Surrogate-model predictions

Q: What does ML-estimated r2SCAN meta-GGA give for As_i migration in β-Ga2O3 (C2/m, monoclinic) (+1 charge state)?
A: The migration barrier is 0.54 eV.

Task: estimate the surrogate r2SCAN meta-GGA result for Ru_i migration in zinc-blende ZnSe (F-43m, cubic) (+2 charge state).
Answer: migration barrier 1.11 eV

Task: estimate the ML-estimated r2SCAN meta-GGA result for F-vacancy-assisted migration of F-site S in fluorite-type CaF2 (Fm-3m, cubic) (neutral).
Answer: migration barrier 1.76 eV

Task: estimate the ML-HSE06 hybrid DFT result for C_i migration in β-Si3N4 (P63/m, hexagonal) (-2 charge state).
Answer: migration barrier 1.11 eV

Task: estimate the surrogate r2SCAN meta-GGA result for P migration by the interstitial mechanism in Y2O3 (Ia-3) (bixbyite, charge +5).
Answer: migration barrier 2.6 eV

Q: What does estimated r2SCAN meta-GGA give for F_i migration in anatase TiO2 (I41/amd, tetragonal) (+1 charge state)?
A: The migration barrier is 1.55 eV.

Q: What does ML-predicted r2SCAN meta-GGA give for I_i migration in bulk 2H-MoS2 (P63/mmc, hexagonal) (-1 charge state)?
A: The migration barrier is 1.04 eV.

Task: estimate the estimated r2SCAN meta-GGA result for Mo_i migration in zinc-blende InP (F-43m, cubic) (+1 charge state).
Answer: migration barrier 1.03 eV

Q: What does ML-predicted HSE06 hybrid DFT give for Si-vacancy-assisted migration of Si-site F in 3C-SiC (F-43m, cubic) (+1 charge state)?
A: The migration barrier is 7.56 eV.

Q: What does ML-predicted r2SCAN meta-GGA give for Mn_i migration in zircon-type HfSiO4 (I41/amd, tetragonal) (+1 charge state)?
A: The migration barrier is 0.59 eV.

Task: estimate the estimated r2SCAN meta-GGA result for Al_i migration in tetragonal ZrO2 (P42/nmc, tetragonal) (+3 charge state).
Answer: migration barrier 2.11 eV

Task: estimate the estimated r2SCAN meta-GGA result for Mn migration by the interstitial mechanism in Ge (Fd-3m) (diamond-cubic, charge +2).
Answer: migration barrier 0.51 eV

Q: What does ML-r2SCAN meta-GGA give for Co_i migration in rock-salt MgO (Fm-3m, cubic) (+3 charge state)?
A: The migration barrier is 1.01 eV.

Q: What does ML-predicted HSE06 hybrid DFT give for O-vacancy-assisted migration of O-site C in rutile GeO2 (P42/mnm, tetragonal) (-2 charge state)?
A: The migration barrier is 3.71 eV.

Task: estimate the estimated HSE06 hybrid DFT result for O-vacancy-assisted migration of O-site Cl in hexagonal La2O3 (P-3m1, trigonal) (+1 charge state).
Answer: migration barrier 2.68 eV

Q: What does estimated r2SCAN meta-GGA give for F migration by the interstitial mechanism in Ir (Fm-3m) (fcc)?
A: The migration barrier is 1.13 eV.